At the ML model of a learned potential level, melt-quenched amorphous Te-Sb-Ge (18 at.% Sb and 16 at.% Ge, balance Te) shows a density of 5.72 g/cm³.
According to an ML model of a learned potential, amorphous As84Ta16 oxide has a density of 4.23 g/cm³.
According to an ML model of a learned potential, melt-quenched amorphous aluminum magnesium silicon titanium oxide (Al₀.₆₁Mg₀.₂₃Si₀.₁Ti₀.₀₆O₁.₄₆₅) has a density of 2.86 g/cm³.
At the ML model of a learned potential level, melt-quenched amorphous Ge-Se-Te (25 at.% Se and 16 at.% Te, balance Ge) shows a density of 4.92 g/cm³.
At the ML model of a learned potential level, amorphous La46Si22Al19Ta13 oxide shows a density of 5.31 g/cm³.
According to an ML model of a learned potential, amorphous Ta51Si49 oxynitride with 27% N has a density of 5.18 g/cm³.
At the ML model of a learned potential level, melt-quenched amorphous yttrium silicon calcium oxide (Y₀.₇₂Si₀.₁₄Ca₀.₁₄O₁.₅) shows a density of 4.55 g/cm³.
At the ML model of a learned potential level, melt-quenched amorphous yttrium strontium oxide (Y₀.₉₄Sr₀.₀₆O₁.₄₇) shows a density of 4.75 g/cm³.
At the ML model of a learned potential level, melt-quenched amorphous Te-As-Si (32 at.% As and 16 at.% Si, balance Te) shows a density of 4.77 g/cm³.
According to an ML model of a learned potential, melt-quenched amorphous magnesium tantalum oxide (Mg₀.₅₇Ta₀.₄₃O₁.₆₄₅) has a density of 5.68 g/cm³.
At the ML model of a learned potential level, melt-quenched amorphous Te-Ge-Se (43 at.% Ge and 9 at.% Se, balance Te) shows a density of 5.28 g/cm³.
At the ML model of a learned potential level, melt-quenched amorphous SrSiMgON (21.8 at.% Sr, 20.5 at.% Si, 2.2 at.% Mg, 36.6 at.% O and 18.9 at.% N) shows a density of 3.75 g/cm³.